* a-Se-S-Si (30 at.% S and 22 at.% Si, balance Se): ML-r2SCAN with HSE06's shift (remark: a learned potential made the glass; this method failed a lab check) estimated optical gap E$_{opt}$ from Tauc extrapolation 2.10 eV
* a-Ge-Se-S (29 at.% Se and 27 at.% S, balance Ge): ML-r2SCAN with HSE06's shift (remark: a learned potential made the glass; this method failed a lab check) estimated optical gap E$_{opt}$ from Tauc extrapolation 1.24 eV